Compound, Symmetry, System, Functional, Remark, Result
NiMg₇Ca₂Te₉, "R3m, #160", (112̄0)-oriented surface, an ML model of the study of adsorption in HSE06+D4 (starting from r2SCAN+rVV10's structures), -, "H* adsorption energy ΔE_ads (hybrid DFT, HSE06+D4) -0.82 eV"
interface of CdS with In₀.₁₈₇₅Al₀.₇₅Ga₀.₀₆₂₅As₀.₆₈₇₅Sb₀.₃₁₂₅ grown on Zn₀.₇₅Cd₀.₂₅Se(001), -, -, ML-HSE06 + SOC, this method failed a lab check, valence-band offset (CdS minus In₀.₁₈₇₅Al₀.₇₅Ga₀.₀₆₂₅As₀.₆₈₇₅Sb₀.₃₁₂₅) -1.58 eV
SnLa₄O₃, "I4/mmm, #139", (101)-oriented surface, ML-r2SCAN meta-GGA, -, surface energy γ 0.86 J/m²
cubic Si (110) grown on tetragonal Cs₂HgO₂ (110), -, -, ML-r2SCAN+rVV10 with HSE06 band edges, -, valence-band offset (Si minus Cs₂HgO₂) 1.89 eV
P63/mmc Hf(0001) on Fm-3m K2Te(111), -, -, ML-r2SCAN+rVV10, this method failed a lab check, work of separation 0.59 J/m²
SrAcScO4, I4mm, -, ML-r2SCAN meta-GGA, without LO-TO splitting, ω_max(Γ) 609 cm-1
PaTlRb₂Te₄, "P2/m, #10", (201)-oriented surface, ML-r2SCAN meta-GGA, -, surface energy γ 0.19 J/m²
TiTe₂–GaSe monolayer interface, -, -, ML-r2SCAN+rVV10 with HSE06 band edges, this method failed a lab check, Schottky barrier height for electrons 1.58 eV
RuCo₇Ba₈C₁₄N₂, "P4mm, #99", -, ML-r2SCAN meta-GGA, -, formation energy per atom -0.13 eV per atom
ZrSr₂O₄, "P4₂/ncm, #138", -, ML-HSE06 hybrid DFT, -, high-frequency relative permittivity 3.64
Zn₂SrSb₂, "Pnma, #62", "(010)-oriented surface, from the bulk band edges", ML-r2SCAN meta-GGA, -, ionisation energy 3.67 eV
SrMnTeO6, P312, -, ML-HSE06 hybrid DFT, -, high-frequency relative permittivity 3.78
AlCo₆O₈, "Fm3̄m, #225", (111)-oriented surface, ML-r2SCAN meta-GGA, -, H adsorption energy (r2SCAN) -1.14 eV
FeTePtS, "R3̄m, #166", "neutral Te vacancy defect, Te-rich regime", ML-r2SCAN+rVV10, -, formation enthalpy 1.67 eV
a-Se₅₄Ge₃₆As₁₀, -, -, ML-r2SCAN+D3, a learned potential made the glass, energy of formation (E_form) -0.13 eV per atom
amorphous Si47Au40Mg13 oxide, -, -, ML-r2SCAN meta-GGA, a learned potential made the glass, predicted gap with tail states 2.78 eV